Machine-learning estimates for possibly hypothetical materials (not simulated directly).

Crystal, Method, Remark, Valence band offset ΔEv (positive if lower in the second layer) [eV]
interface of In0.125Al0.3125Ga0.5625As with Al0.125Ga0.875As0.5P0.5 on GaAs(001), ML-HSE06 + SOC, this method failed a lab check, 0.1
interface of indium phosphide with In0.5Al0.25Ga0.25As on GaSb(110), ML-HSE06 + SOC, this method failed a lab check, -0.3
interface of Zn0.75Cd0.25S0.75Te0.25 with AlAsP (18.75% P) on GaAs(001), ML-HSE06 + SOC, this method failed a lab check, -0.2
interface of HgCdTe (56.25% Hg) with indium antimonide on MgS0.0625Te0.9375(110), ML-HSE06 + SOC, this method failed a lab check, -0.4